A machine-learned model estimated all of the following values to approximate the stated functional; they are not calculations or measurements. Some random noise has been added.

For the binding energy of the added interstitial of an extra F atom between lattice sites held at the vacancy-dopant cluster C3V in diamond cubic Si (Fd$\bar{3}$m) (remark: all defects neutral), ML-estimated HSE yields 3.70 eV.
Applied to a Br-for-N substitution neighboring a Sc-for-Al substitution in wurtzite AlN (P63mc), ML-estimated HSE gives the binding energy Eb (> 0 is attractive) for neutral defects as 0.4 eV.
Q: What is the ML-estimated r²SCAN interfacial segregation energy for Sn on a host lattice site placed at the Ag3Sb-on-Si(111) interface (remark: an idealized interface)? A: -0.5 eV.
Note on Os on Ge(001) with Zr at an interstitial site at the interface (remark: an idealized interface): segregation energy (energy change on moving the dopant from inside the semiconductor to its most stable interface site) with ML-estimated r²SCAN is about -3.30 eV.
The relaxed separation work that ML-estimated r2SCAN+rVV10 assigns to the interface between Ta(110) and HfO2(001) (tetragonal zirconia type) containing 10.5 atoms of F per square nanometre (remark: this method failed a lab check: a work of adhesion's change between two substrates) is about 1.07 J m⁻².
Turning to the Ni(001)/Al2O3(11-20) (corundum type) junction incorporating O impurities at 5.6e14 cm⁻² (remark: this method failed a lab check: a work of adhesion's change between two substrates), the ML-estimated r2SCAN+rVV10 film-substrate work of separation (including relaxation, with the impurity remaining on the surface where it is more stable) amounts to 2.2 J m⁻².
With the ML-estimated HSE functional, the binding energy (positive if they attract) (between neutral defects) for a Zr–Au defect pair (Zr_i–Au_i) in antiferrodistortive SrTiO3 works out to 1.3 eV.
Note that the ML-estimated HSE binding energy for neutral pair from neutral constituents (positive if bound) for the vacancy–Al complex (VGa–AlGa) in GaAs is 0.25 eV.
Checked the ML-estimated r²SCAN interface segregation energy for substitutional Be on the Si site at the boundary between SiGe(110) and a film of Co (hcp) (remark: an idealized interface) and got -1.00 eV.
Within the ML-estimated r²SCAN approximation, the relaxed film-substrate work of separation for Pd(001) on delafossite-type PtCoO2(11-20) with Mn impurities at 6.9e14 cm⁻² between them (remark: not checked against measurements) takes the value 2.7 J m⁻².
Entry for the Pt_i defect attached to a vacant site bordered by two Be in substitutional positions in diamond cubic Si (Fd3̄m, #227) (remark: all defects neutral): ML-estimated HSE incremental interstitial binding energy = 4.1 eV.
For a layer of Sn(100) on a substrate of rock salt-type ZrN(001) with Si at 0.83 monolayer coverage sandwiched between them (remark: not checked against measurements), ML-estimated r²SCAN gives the interfacial work of separation (both surfaces relaxed, impurity retained by the one that binds it more strongly) as 0.62 J m⁻².
The dopant segregation energy (positive if the dopant prefers the semiconductor interior to every interface site) obtained with ML-estimated r²SCAN for the Cu interstitial at the junction of Rh (fcc) and Si(111) (remark: an idealized interface) is -1.1 eV.
The work of separation obtained with ML-estimated r2SCAN+rVV10 for the Mo(110)/Sr-terminated orthorhombic perovskite-type SrHfO3(010) interface with a sheet density of 6.0e14 S atoms per cm² (remark: this method failed a lab check: a work of adhesion's change between two substrates) is about 0.8 J m⁻².
